These calculated values have been blurred a little, so none is exact

crystal	system	theory	transition level for -1/-3 relative to the VBM [eV]
alpha-Al2O3	Ti occupying one Al site as a nearest neighbour of the Ga-on-Al substitution	approximate HSE06	8.08